README: all listed values are machine-learned estimates of what the stated method would give and should not be cited as calculations or measurements. Some random noise has been added.

We consider the K(110)/TaN-ended tungsten carbide-type TaN(10-11) interface after the addition of 4.9 atoms of F per square nanometre (remark: this method has passed no lab check, and failed one on pairs that react), for which the ML-predicted r2SCAN+rVV10 relaxed separation work is 1.24 J/m².
The ML-predicted r2SCAN result for the work of separation (relaxed, with the impurity staying on whichever surface gives the lower energy) of the Cu(111)/Ta2C(01-12) (anti-CdI2 structure) stack with C at 13.3 atoms per nm² between the layers (remark: not checked against measurements) is 2.5 J/m².
In this work, the work of separation after relaxation for the CuAu(101)/Hf-ended aluminium diboride-type HfB2(0001) boundary decorated with 2/3 ML of O (remark: not checked against measurements) at the ML-predicted r2SCAN level is 0.3 J/m².
According to ML-predicted r2SCAN, the film-substrate work of separation (including relaxation, with the impurity remaining on the surface where it is more stable) for a film of Cu(001) on rock salt-type TaN(001) with C at 3/4 monolayer coverage at the interface (remark: not checked against measurements) equals 1.60 J/m2.
Density functional theory with ML-predicted r2SCAN+rVV10 puts the interfacial work of separation for the Ni(111)/IrO2(110) (rutile structure) boundary decorated with 7.5 S atoms per square nanometre (remark: this method has passed no lab check, and failed one on pairs that react) at 1.5 J/m².
The work of separation after relaxation obtained with ML-predicted r2SCAN+rVV10 for the Rh(001)/corundum-type Ga2O3(11-20) boundary decorated with 9.1e14 atoms/cm² of S (remark: this method failed a lab check: a work of adhesion's change between two substrates) is 0.4 J/m2.
We report the ML-predicted r2SCAN relaxed work of adhesion for the Na(110)/TaB(111) (CrB structure) junction incorporating 2.5 atoms of S per square nanometre (remark: not checked against measurements) as 1.3 J/m2.
